Rough figures, taken from calculations and perturbed at random.

Note on sample 3 of the contact of amorphous Zr0.50Si0.50 on silicon with Si replaced by B at plane 3, site 1 (4 Si neighbours): ΦBn shift with approximate r2SCAN (VASP, relaxed, k points: 4) is 0.58 eV.
The approximate DFT-HSE06 result for the (2+/0) transition level above the valence band of Si on Ga's site next to Sn on Ga's site in β-Ga2O3 (C2/m) (remark: at or just beyond a band edge in HSE06) is 4.57 eV.
Within approximate HSE06 with spin–orbit coupling, the conduction band offset of the second layer with respect to the first layer for GaAs0.5Sb0.5/In0.375Al0.625As on InP(001) comes to 0.09 eV.
System: migration of the nickel interstitial in orthorhombic disilicon dinitride oxide (q = 0); functional: approximate DFT-r2SCAN; diffusion barrier in the (1 0 0) plane (upper limit): 2.28 eV.
Q: What is the approximate DFT-r2SCAN Ea for diffusion for v_Pt-mediated Zn_Pt diffusion in fcc platinum? A: 1.2 eV.
As for migration of the chlorine interstitial in wurtzite gallium nitride (q = -1), the upper bound to the energy barrier for migration in three dimensions with approximate DFT-r2SCAN comes out at about 1.30 eV.
Approximate DFT-r2SCAN puts the ΔE_seg (bulk Si → interface) for substitutional Tl on Ge or Si sites at the Ge/Si(111) interface (1.95 x 10^14 cm^-2) at about -0.34 eV.
The conduction band offset of the film with respect to the substrate for Fd-3m MgAl2O4(111) on P63/mmc MoS2(0001), according to approximate r2SCAN+rVV10 with HSE06 band edges, is 5.31 eV.
For a system consisting of N in Mo at 750 K, the approximate DFT-r2SCAN solute segregation energy at the strongest trapping site is about -2.4 eV.
The value we adopt for the approximate DFT-HSE06 (1−/2−) double acceptor level below the conduction band of the complex formed by vanadium replacing silicon and scandium replacing silicon in 4H-silicon carbide is 0.47 eV.
With the approximate r2SCAN+rVV10 functional, the work of separation W_sep for CoAl(110) bonded to B-terminated ScB2(11−21) works out to 4.33 J m⁻².
The pair binding energy for (Hf_Zr–O_i)^{2+} formed from Hf_Zr^{0} + O_i^{2+} (> 0 is attractive) that approximate PBE0 assigns to the O_i-Hf_Zr complex in monoclinic zirconia is 0.14 eV.
Approximate DFT-HSE06 puts the pair binding energy for (Pt_Si–S_Si)^{0} formed from Pt_Si^{1-} + S_Si^{1+} (> 0 is attractive) for Pt on Si's site next to S on Si's site in diamond cubic Si (Fd-3m) at about 1.45 eV.
When the Cl_i-C_Si complex in diamond cubic silicon is treated with approximate DFT-HSE06, the pair binding energy for (C_Si–Cl_i)^{1+} formed from C_Si^{0} + Cl_i^{1+} (> 0 is attractive) is about -0.01 eV.
Question: For Cd_Al, Cd_Ga or Cd_In at the In0.5Al0.5P/In0.5Ga0.5P(001) interface (0.78 x 10^14 cm^-2), what is the dopant energy at the interface relative to that in bulk In0.5Al0.5P in approximate DFT-r2SCAN? Answer: -0.1 eV.
Result for an a-Sc0.9Al0.1O1.5/GaN gate stack (remark: a learned potential made the glass; this method failed a lab check: barrier for electrons), approximate r2SCAN with hybrid band edges level, CBO (insulator relative to the semiconductor): about 1.87 eV.
Going by approximate r2SCAN+rVV10, the work of adhesion W_adh for rigid separation for 1L-α-In2Se3 (tetrahedral In down) in contact with TiN(110) (remark: the sheet didn't stay whole) should be about 3.3 J m⁻².
